Estimated by a model fitted to DFT

Q: What does ML-estimated r2SCAN+rVV10 give for orthorhombic YGe(111) on NaCl-type NdS(100)?
A: The work of separation is 1.12 J/m².

Q: What does ML-estimated r2SCAN+rVV10 give for body-centered cubic Mo(110) on rhombohedral NaInS2(10-14) (remark: this method failed a lab check: work of separation)?
A: The work of separation is 1.99 J/m².

Q: What does ML-estimated r2SCAN+rVV10 give for body-centered cubic Li(111) on trigonal Ti2O(0001)?
A: The work of separation is 2.7 J/m².

Task: estimate the ML-estimated r2SCAN+rVV10 result for tetragonal TiAl(110) on orthorhombic YGe(111).
Answer: work of separation 2.21 J/m²

Q: What does ML-estimated r2SCAN+rVV10 give for P-6m2 TaN(10-11) on P63/mmc AuSn(0001)?
A: The work of separation is 3.2 J/m².

Task: estimate the ML-estimated r2SCAN+rVV10 result for body-centered cubic Mo(110) on tetragonal Nb5Ge3(211).
Answer: work of separation 4.36 J/m²

Task: estimate the ML-estimated r2SCAN+rVV10 result for Fd-3m ZnAl2S4(111) on P3121 BiPO4(0001).
Answer: work of separation 1.5 J/m²

Task: estimate the ML-estimated r2SCAN+rVV10 result for rhombohedral Ti8C5(01-15) on tetragonal TiAl3(101).
Answer: work of separation 3.61 J/m²

Q: What does ML-estimated r2SCAN+rVV10 give for cubic CaTe(100) on tetragonal BAsO4(100)?
A: The work of separation is 0.49 J/m².

Q: What does ML-estimated r2SCAN+rVV10 give for fcc Cu(111) on CuAu-type NbIr(100)?
A: The work of separation is 3.85 J/m².

Q: What does ML-estimated r2SCAN+rVV10 give for tetragonal Ba2ZrO4(001) on cubic ZnGa2O4(100)?
A: The work of separation is 1.64 J/m².

Q: What does ML-estimated r2SCAN+rVV10 give for orthorhombic FeAl6(111) on orthorhombic CrB(010)?
A: The work of separation is 4.18 J/m².

Q: What does ML-estimated r2SCAN+rVV10 give for R-3m MoB2(10-14) on Cmce Ga(100)?
A: The work of separation is 2.15 J/m².

Q: What does ML-estimated r2SCAN+rVV10 give for monoclinic Nb2Se3(10-1) on CsCl-type PrMg(111)?
A: The work of separation is 1.63 J/m².

Q: What does ML-estimated r2SCAN+rVV10 give for tetragonal Bi2O2Se(112) on wurtz-stannite AgCd2GaS4(110)?
A: The work of separation is 0.53 J/m².

Task: estimate the ML-estimated r2SCAN+rVV10 result for tetragonal TiAl3(001) on cubic Laves phase HfMo2(100).
Answer: work of separation 4.36 J/m²

Task: estimate the ML-estimated r2SCAN+rVV10 result for fluorite-type DyH2(111) on tetragonal MoB(001).
Answer: work of separation 2.63 J/m²

Task: estimate the ML-estimated r2SCAN+rVV10 result for tetragonal CdSnP2(110) on cubic Ca3BiN(110).
Answer: work of separation 1.16 J/m²

Q: What does ML-estimated r2SCAN+rVV10 give for tetragonal ZrSiSe(001) on cubic AlSb(110) (remark: this method failed a lab check: work of separation)?
A: The work of separation is 0.2 J/m².

Task: estimate the ML-estimated r2SCAN+rVV10 result for CuAu-type NbIr(110) on cubic Si(110) (remark: this method failed a lab check: work of separation).
Answer: work of separation 4.05 J/m²

Task: estimate the ML-estimated r2SCAN+rVV10 result for P63/mmc MoS2(0001) on Pnna SnWO4(010).
Answer: work of separation 0.2 J/m²

Task: estimate the ML-estimated r2SCAN+rVV10 result for cubic Cu3Au(111) on cubic LaZn(111).
Answer: work of separation 2.57 J/m²

Q: What does ML-estimated r2SCAN+rVV10 give for β-Co(111) on cubic Nb3Ge(111)?
A: The work of separation is 3.64 J/m².

Task: estimate the ML-estimated r2SCAN+rVV10 result for cubic Cs2SnCl6(110) on monoclinic HfSe3(10-1).
Answer: work of separation 0.26 J/m²